# A fitted model's guesses (not calculations)

Hf24.6Zr4.9Ta3.3O67.2 glass by ML-r²SCAN with HSE06's shift (remark: a learned potential made the glass; this method failed a lab check) → predicted Tauc band gap 5.1 eV